Properties predicted by machine learning for possibly hypothetical materials (not first-principles results).

ML-HSE06 hybrid DFT gives amorphous 69SiO₂–31MgO (mol%) (remark: a learned potential made the glass) a predicted gap with tail states of 5.5 eV.

ML-HSE06 hybrid DFT gives Sr3Ga3PSi2O14 [P321] an electronic permittivity of 2.9.

ML-r2SCAN meta-GGA predicts that a dilute Cu solute in Ti [P63/mmc] has a heat of solution from its element of 0.4 eV.

ML-r2SCAN+rVV10 gives the (001) surface of Tl2CeAs2Te7 [P21/c] (from the bulk band edges) an ionization energy of 4.7 eV.

ML-r2SCAN with HSE06's shift gives amorphous 55Bi₂O₃–45Ta₂O₅ (mol%) (remark: a learned potential made the glass; this method failed a lab check) a predicted Tauc gap of 3.9 eV.

ML-r2SCAN meta-GGA gives the interface between Os₃Au and amorphous ZrO₂ (remark: a learned potential made the glass; this method failed a lab check) an effective work function of 4.6 eV.

ML-r2SCAN with HSE06 band edges predicts that Si_Ga in Ag₇GaO₁₂ [#15] (remark: further charges may be stable) has a transition level above valence band (+1/0) of 1.4 eV.

ML-HSE06 hybrid DFT predicts that a (001)-oriented surface of Bi₂F₈Zn [#12] (from the bulk band edges) has an ionization energy of 8.2 eV.

ML-r2SCAN meta-GGA gives Co₂FeTi [#123] a plasma frequency of 4.3 eV.

ML-HSE06 hybrid DFT predicts that the (100) surface of K2RuCl6 [C2/m] (from the bulk band edges) has an ionization energy of 6.7 eV.

ML-r2SCAN on a learned potential's paths predicts that O vacancy migration in GaO₆Sc₃ [#36] (ion charge: -2, path: the easiest) has a migration barrier of 0.7 eV.

ML-r2SCAN meta-GGA predicts that the (0001) surface of Y3Rh5Ga2 [R-3m] has a work function of 3.0 eV.

ML-HSE06 hybrid DFT predicts that RbLi2La6Sc3Si3S21 [I-4] has a predicted band gap of 3.0 eV.

ML-r2SCAN+rVV10 gives a (101)-oriented surface of B₃H₁₁LiN [#9] (from the bulk band edges) an ionization energy of 7.7 eV.

ML-r2SCAN meta-GGA gives amorphous Ge₂₈As₃₄Se₃₈ (remark: a learned potential made the glass) a static dielectric constant of 13.

ML-r2SCAN+rVV10 predicts that a (011)-oriented surface of Ag₂Na₂Se₄Si [#13] has a surface energy of 0.4 J/m².

ML-HSE06 hybrid DFT gives InTaO4 [I41md] a static dielectric constant of 36.

ML-r2SCAN meta-GGA gives a (010)-oriented surface of Al₂LiN₄Ta [#31] a surface energy of 1.5 J/m².

ML-HSE06 hybrid DFT gives a (110)-oriented surface of C₆H₁₂Cl₂PbSe₂ [#36] (from the bulk band edges) an ionization energy of 5.5 eV.

ML-r2SCAN meta-GGA predicts that Mn in Ag at 600 K has a free energy of segregation to grain boundaries of 0.0 eV.

ML-r2SCAN+rVV10 gives amorphous 42.9La₂O₃–57.1ZrO₂ (mol%) (remark: a learned potential made the glass) a density of 5.9 g/cm³.

ML-r2SCAN+rVV10 with HSE06 band edges gives monolayer antimonene on Mo(111) (remark: this method failed a lab check) an electron barrier of 1.0 eV.

ML-r2SCAN meta-GGA gives Al₇BiGaO₄₀Sb₇Sr₁₆ [#81] an electron effective mass of 1.0 electron masses.

ML-r2SCAN meta-GGA predicts that B₃₀Ba₅Mn₆Sc₄ [#187] has a predicted band gap of 0.0 eV.

ML-r2SCAN meta-GGA predicts that Mg₈Sc [#123] has a shear modulus of 21 GPa.

ML-r2SCAN+rVV10 predicts that Ba₂Cs₆PtS₆ [#4] has an electron effective mass of 7 electron masses.

ML-r2SCAN meta-GGA predicts that manganese(II) hydroxide [#164] has a hole mass of 5 m_e.

ML-r2SCAN meta-GGA predicts that Au₃Ca₂Sn₂ [#166] has a plasma frequency of 4.0 eV.

ML-DD-RSH-CAM with spin-orbit coupling predicts that GeHg₂La₆Se₁₂ [#2] has a predicted band gap of 2.1 eV.

ML-r2SCAN meta-GGA predicts that ZnGa7Ge4AsN7 [I4122] (remark: without LO-TO splitting) has a highest zone-center phonon of 683 cm⁻¹.

ML-r2SCAN meta-GGA predicts that bismuth dissolved at low concentration in silver [#225] has a heat of solution from its element of 0.6 eV.

ML-r2SCAN meta-GGA predicts that HfInPd₆ [#12] has a plasma frequency of 4.1 eV.